Estimates, from a fitted model

For each compound: ML-estimated dielectric constant; ML-estimated fundamental gap [eV]; ML-estimated average volume per atom [Å³]; ML-estimated Debye temperature [K]
Ba<sub>2</sub>GeHfO<sub>6</sub> | 19.9, 5.02, 13.55, 492
CeFeCr<sub>3</sub>O<sub>12</sub> | 10.8, 1.50, 14.40, 341
BaLi<sub>2</sub>Ta<sub>2</sub>O<sub>7</sub> [Cmcm, no. 63] | 38.8, 3.85, 12.22, 438
double perovskite Sr<sub>2</sub>DyTaO<sub>6</sub> | 24.8, 4.50, 14.15, 428
Ti2.36Al0.64O4 [Fd-3m] | 15.4, 0.44, 10.28, 673
Cu<sub>3</sub>Au<sub>7</sub>BrO<sub>13</sub> | 9.3, 1.46, 13.62, 241
TlCSN | 17.3, 3.38, 21.2, 136
Ba<sub>3</sub>H<sub>8</sub>C<sub>4</sub>Se<sub>2</sub>N<sub>6</sub>O<sub>10</sub> | 7.2, 3.82, 12.30, 271
Na<sub>3</sub>Fe<sub>2</sub>Ni<sub>4</sub>F<sub>15</sub> | 6.2, 4.17, 11.77, 431
Sr<sub>2</sub>FeHO<sub>3</sub> | 16.1, 1.82, 13.33, 369
KFeSiGe<sub>3</sub>O<sub>10</sub> | 7.8, 3.31, 14.43, 388
Zn<sub>0.04</sub>Mn<sub>0.96</sub>F<sub>2</sub> | 7.6, 9.18, 13.03, 394
La<sub>2</sub>ZnSe<sub>4</sub> | 17.6, 1.99, 25.8, 230
CdF | 13.5, 2.41, 16.32, 222
Sr4PrN3O10 | 10.8, 3.23, 14.98, 329
SrPd(IO<sub>3</sub>)<sub>4</sub> | 8.3, 1.91, 15.88, 229
Ca0.97Ba0.03Co0.92Ga0.16Si1.92O6 | 8.4, 3.86, 11.23, 589
K<sub>4</sub>Fe<sub>2</sub>O<sub>5</sub> | 10.1, 2.43, 17.26, 318
Li<sub>2</sub>AsNO<sub>2</sub> | 7.2, 4.68, 11.32, 477
GdCrMoO<sub>6</sub> | 17.6, 2.01, 12.52, 427
Ca<sub>5</sub>Nb<sub>4</sub>O<sub>15</sub> | 39.7, 4.06, 12.42, 506
PbZr<sub>0.24</sub>Ti<sub>0.76</sub>O<sub>3</sub> | 149, 3.78, 13.20, 307
SmGaO<sub>3</sub> | 19.6, 4.94, 11.34, 513
PbGe0.29Ti0.71O3 | 147, 3.80, 13.11, 300